# Approximate values from a learned model for real and hypothetical materials (not calculations)

We ran ML-r2SCAN+rVV10 on ML PdSe2 on a NbN(100) electrode and found that its unrelaxed work of separation W_sep is 2.61 J/m2. When monolayer InSe on NiAl(110) is calculated with ML-r2SCAN+rVV10, the unrelaxed work of separation W_sep is 0.37 J/m2.